Estimates, from a fitted model

# ML-estimated formation energy [eV/atom]; ML-estimated Debye temperature θ_D [K]; ML-estimated thermal conductivity [W/(m K)]; ML-estimated bulk modulus [GPa]
As$_2$Au = -0.02 225 15.0 100
Nd1.98Ni0.02O3 = -3.7 358 2.95 139
Br2O3 (P212121) = -0.05 185 2.00 15.2
PdCl$_2$Se = -0.49 163 2.41 22.6
MgN$_2$Se$_8$ = 0.05 166 1.44 16.4
BiSb$_{0.135}$As$_{0.015}$ = 0.00 124 7.1 35.1
Rh2(MoO4)3 = -1.6 318 4.46 43.1
PCo$_3$ = -0.40 426 3.55 196
TiPt$_2$O$_4$ = -1.6 379 7.2 227
NiTeS$_3$ (R$\bar{3}$c) = -0.24 269 2.70 47.3
Na2RuBr6 = -1.0 131 0.86 14.2
Ir$_3$SnS$_7$ = -0.53 323 7.2 120
Hf3N2 = -1.6 391 21.1 223
TlZrK$_2$Cl$_7$ = -2.0 167 0.53 15.2
Sc$_2$CuO$_4$ = -3.0 520 7.1 161
RuRb$_2$Cl$_6$ = -1.5 155 0.82 14.6
Rb(CuTe)2 (I4/mmm) = -0.51 169 7.7 32.2
Mn5Cd4O14 = -1.7 429 3.58 175
RuCs$_2$Br$_6$ = -1.2 110 0.56 11.6
NaTe$_2$ = -0.51 153 0.77 18.7
Sc$_3$H$_9$ClGe (P2$_1$/m) = -0.64 477 4.52 48.7
hypochlorous anhydride = 0.02 158 2.39 8.8
CuH$_6$SeO$_7$ = -1.0 358 2.06 32.4
SnSrF$_4$ = -3.2 258 1.15 33.9